ML estimates for materials that may not exist (not simulated directly)

Cl4 F2 K2 V1 in C2/m, No. 12 (T/K = 300) was studied in ML-r2SCAN+U, where its lattice thermal conductivity equals 0.9 W m⁻¹ K⁻¹.
Be1 Ca3 Se4 in I-42m, No. 121 (T/K = 300) was studied in ML-r²SCAN, where its lattice thermal conductivity equals 3.3 W m⁻¹ K⁻¹.
Within ML-r2SCAN+rVV10, Cd1 Na4 Sb2 in R-3m, No. 166 (T/K = 300) is found to have a lattice thermal conductivity of 1.4 W m⁻¹ K⁻¹.
Ac2Mn2O3Se2 in I4/mmm (at 300 K) was studied in ML-r²SCAN, where its lattice thermal conductivity equals 2.3 W m⁻¹ K⁻¹.
Ca2 Ge1 S10 Sb4 in P-62m, No. 189 (T/K = 300) was studied in ML-r2SCAN+rVV10, where its lattice thermal conductivity equals 0.7 W m⁻¹ K⁻¹.
Within ML-r2SCAN+rVV10, Al4 Bi6 S18 in C2, No. 5 (T/K = 300) is found to have a lattice thermal conductivity of 1.0 W m⁻¹ K⁻¹.
Within ML-r2SCAN+U, O4 Se1 V1 in P2_1/c, No. 14 (T/K = 300) is found to have a lattice thermal conductivity of 4 W m⁻¹ K⁻¹.
La2 O1 Se2 in Cmc2_1, No. 36 (T/K = 300) was studied in ML-r²SCAN, where its lattice thermal conductivity equals 2.0 W m⁻¹ K⁻¹.
Ba2 Co2 O6 Pa1 in R-3m, No. 166 (T/K = 300) was studied in ML-r2SCAN+U, where its lattice thermal conductivity equals 2.5 W m⁻¹ K⁻¹.
Cu3 In2 Sn1 Ta1 Te5 in P-1, No. 2 (T/K = 300) was studied in ML-r2SCAN+rVV10, where its lattice thermal conductivity equals 0.6 W m⁻¹ K⁻¹.
Within ML-r2SCAN+U, LiFeF6 in R-3 (at 300 K) is found to have a lattice thermal conductivity of 2.3 W m⁻¹ K⁻¹.
Within ML-r2SCAN+rVV10, Rb3TeAs3HC3 in Cc (at 300 K) is found to have a lattice thermal conductivity of 0.5 W m⁻¹ K⁻¹.